Predictions of a model fitted to DFT for possibly hypothetical materials

Q: What does ML-r2SCAN meta-GGA give for SrAg2Ta2O7 (C2)?
A: The CBM effective mass is 0.57 m0.

Q: What does ML-HSE06 + spin-orbit coupling give for the In0.375Ga0.625As0.4375Sb0.5625/Hg0.6875Mg0.3125S0.375Se0.625 heterojunction, (001) orientation, at the in-plane lattice constant of InP (remark: this method failed a lab check)?
A: The conduction-band offset (Hg0.6875Mg0.3125S0.375Se0.625 minus In0.375Ga0.625As0.4375Sb0.5625) is -0.67 eV.

Q: What does an ML model of a learned potential give for amorphous Sb23Si6S71?
A: The density (d) is 3.19 g/cm3.

Q: What does ML-r2SCAN meta-GGA give for a (101) slab of CrNb2O3 (P4/mmm)?
A: The surface energy σ is 1.72 J/m2.

Q: What does ML-DFT-LDA give for ScHf3Co4 (Pmmm)?
A: The bulk modulus is 163 GPa.

Task: estimate the ML-r2SCAN meta-GGA result for PrNi2BeSi2 (Cmmm).
Answer: ρ(300 K) 17.8 micro-ohm cm

Task: estimate the ML-r2SCAN+rVV10 result for amorphous Hf31Ca26Ba22Al21 oxide (remark: a learned potential made the glass).
Answer: modulus of elasticity 80 GPa

Task: estimate the ML-DFT (PBEsol) result for a (11-20) slab of La3Pd8Cu (R3m).
Answer: surface energy σ 1.36 J/m2

Task: estimate the ML-r2SCAN meta-GGA result for neutral V(Ge) in Ho5Ge3C (P63/mcm) (in the germanium-rich limit).
Answer: defect formation enthalpy ΔHf 2.51 eV

Task: estimate the ML-r2SCAN meta-GGA result for MnV5O8 (R-3m).
Answer: ρ(300 K) 92 micro-ohm cm

Task: estimate the ML-HSE06 on a learned potential's paths result for Rb migration by the vacancy mechanism in K3Rb4NaS4 (P-1) (charge: 3, path: the easiest).
Answer: activation barrier for hopping 0.44 eV

Task: estimate the ML-r2SCAN+U result for Pd4SnV2O15 (C2/c).
Answer: predicted energy band gap 1.22 eV

Q: What does ML-r2SCAN meta-GGA give for Er2Zn3Ru (P4/mmm)?
A: The ρ(300 K) is 19.9 micro-ohm cm.

Q: What does ML-r2SCAN meta-GGA give for the (331) surface of GdZr3 (Fm-3m)?
A: The workfunction is 3.41 eV.

Task: estimate the ML-HSE06 hybrid DFT result for F(O) in In2Ti2O7 (C2/m) (remark: further charges may be stable).
Answer: charge-state transition level (+1/0) referenced to the VBM 4.00 eV

Task: estimate the ML-r2SCAN meta-GGA result for Ag9V4 (P-43m).
Answer: ΔEf 0.17 eV/atom

Task: estimate the ML-r2SCAN+rVV10 with HSE06 band edges result for the cubic YNiSb(110)/trigonal Mg3Nb6O11(0001) heterojunction.
Answer: valence-band offset (YNiSb minus Mg3Nb6O11) 0.39 eV

Q: What does ML-r2SCAN with HSE06 band edges give for Cl on O's site in MgZn7O8 (P3m1) (in the growth that favours it most) (remark: further charges may be stable)?
A: The formation energy ΔEf with the Fermi level at the center of the bandgap is -0.33 eV.

Q: What does ML-r2SCAN meta-GGA give for a crystalline V3NbC4 gate on Al2O3 (remark: a learned potential made the glass)?
A: The unrelaxed interfacial separation energy per unit area is 0.90 J/m2.

Q: What does ML-HSE06 hybrid DFT give for non-crystalline Sb28Te26As21Si14Ge11 (remark: a learned potential made the glass)?
A: The predicted band gap Eg excluding band-tail states is 1.37 eV.

Task: estimate the ML-r2SCAN meta-GGA result for a crystalline CuTc gate on HfO2, interfacial oxygen 7 nm⁻² (remark: a learned potential made the glass; this method failed a lab check).
Answer: Φm,eff 5.24 eV

Task: estimate the ML-r2SCAN+rVV10 result for I4/mmm Pt2Si(101) on Fm-3m YP(100) (remark: this method failed a lab check).
Answer: W_sep 1.81 J/m2

Task: estimate the ML-r2SCAN meta-GGA result for a (001) slab of ThGa3CuSN4 (I-42m).
Answer: surface energy σ 1.21 J/m2

Q: What does ML-r2SCAN with HSE06 band edges give for a film of Ti2Pd3 on GaN(0001) (remark: this method failed a lab check)?
A: The n-type SBH is 0.58 eV.